This document contains no calculations or measurements, only machine-learned estimates of what each named method would give. Some random noise has been added.

What does ML-r²SCAN give for the relaxed separation work (lower of the values for leaving the impurity on the film or on the substrate) of the NiAl (110)/N-terminated tungsten carbide-structured TaN (101̄2) boundary decorated with Cl at 0.42 monolayer coverage (remark: not checked against measurements)? about 0.4 J m⁻².
In the case of a film of Sn (100) on Li₃PO₄ (110) with Mn at a coverage of 1.25 ML at the interface (remark: this method failed a lab check: a work of adhesion's change between two substrates), the relaxed separation work (lower of the values for leaving the impurity on the film or on the substrate) from ML-r2SCAN+rVV10 is 0.4 J m⁻².
System: an overlayer of Be (0001) on Mo-terminated MoB₂ (0001) with C at a dose of 1.1e15 cm^-2 at the buried interface (remark: not checked against measurements); functional: ML-r²SCAN; work of separation (relaxed separated slabs minus the joined interface, per unit area, with the impurity on its preferred side): 4.0 J m⁻².
ML-r2SCAN+rVV10 | a layer of Sn (100) on a substrate of VC (001) with 3.9e14 Cl atoms per square centimetre sandwiched between them (remark: this method has passed no lab check, and failed one on pairs that react) | relaxed separation energy per unit area | 0.6 J m⁻²
The separation energy per unit area (after relaxation, impurity kept on the side that minimizes the energy) that ML-r²SCAN assigns to Pt (111) bonded to SnO₂ (101) with N at 0.41 monolayer coverage in between (remark: not checked against measurements) is 0.3 J m⁻².
Turning to Sb (0001) on LaPO₄ (010) with an amount of Cl equivalent to 1.50 ML between them (remark: this method failed a lab check: a work of adhesion's change between two substrates), the ML-r2SCAN+rVV10 work of separation amounts to about 0.4 J m⁻².
[ML-r2SCAN+rVV10] The work of separation after relaxation for Co (0001) on Al-terminated LiAlO₂ (101) with Zr impurities at 1.3e15 cm⁻² trapped beneath the film (remark: this method failed a lab check: a work of adhesion's change between two substrates) is 2.01 J m⁻².
At the ML-r2SCAN+rVV10 level, the work of separation (relaxed separated slabs minus the joined interface, per unit area, with the impurity on its preferred side) for Sb (0001) bonded to Sc₂O₃ (110) with P at 10.3 atoms per nm² in between (remark: this method failed a lab check: a work of adhesion's change between two substrates) is about 0.31 J m⁻².
Question: For a film of Mo (110) on LaAlO₃ (101̄4) with C at 0.58 monolayer coverage at the interface (remark: not checked against measurements), what is the relaxed work of separation (cost per unit area of detaching the film, with the impurity on the more favourable face) in ML-r²SCAN? Answer: 0.8 J m⁻².
Evaluating the work of separation (relaxed, with the impurity staying on whichever surface gives the lower energy) for the Sn (100)/WSi₂ (001) junction incorporating O at a coverage of 0.67 ML (remark: this method has passed no lab check, and failed one on pairs that react) with ML-r2SCAN+rVV10 gives 1.2 J m⁻².
The predicted work of separation (relaxed, with the impurity staying on whichever surface gives the lower energy) for the interface between Cu (001) and rock salt-structured TaN (001) containing 10.4 atoms/nm² of C (remark: this method has passed no lab check, and failed one on pairs that react), using ML-r2SCAN+rVV10, is about 2.91 J m⁻².
For an interface holding C at 8.8 atoms per nm² between TiAl (101) and Pd-terminated PdCoO₂ (0001) (remark: not checked against measurements), we find the ML-r²SCAN relaxed work of separation (impurity left on the energetically preferred surface) to be 3.5 J m⁻².
What does ML-r2SCAN+rVV10 give for the relaxed separation work (lower of the values for leaving the impurity on the film or on the substrate) of a layer of Ni (111) on a substrate of Pt-terminated PtCoO₂ (0001) with Ti at a dose of 6.3e14 cm^-2 sandwiched between them (remark: this method has passed no lab check, and failed one on pairs that react)? about 3.85 J m⁻².
The ML-r2SCAN+rVV10 prediction for the impurity-modified work of separation of W (110) on MgO (110) with N at a coverage of 1/4 ML between them (remark: this method failed a lab check: a work of adhesion's change between two substrates) is 1.5 J m⁻².
For ReB₂ (112̄0) covered first with O at an areal density of 10.7 nm^-2 and then with Os (0001) (remark: this method has passed no lab check, and failed one on pairs that react), ML-r2SCAN+rVV10 gives the interfacial work of separation (both surfaces relaxed, impurity retained by the one that binds it more strongly) as 2.28 J m⁻².
What does ML-r²SCAN give for the impurity-modified work of separation of Ag (111) on Ta-terminated tungsten carbide-structured TaN (101̄2) with 3.5 Mn atoms per square nanometre between them (remark: not checked against measurements)? 2.5 J m⁻².
The entry for a film of Ir (111) on Sr₂TiO₄ (001) with N at 8.0 atoms per nm² at the interface (remark: this method failed a lab check: a work of adhesion's change between two substrates) records the ML-r2SCAN+rVV10 work of separation as 1.0 J m⁻².
Based on ML-r2SCAN+rVV10, the relaxed separation work for Ag (001)/V-terminated SrVO₃ (001) with Cr at an areal density of 6.9 nm^-2 between film and substrate (remark: this method has passed no lab check, and failed one on pairs that react) is estimated at 1.7 J m⁻².
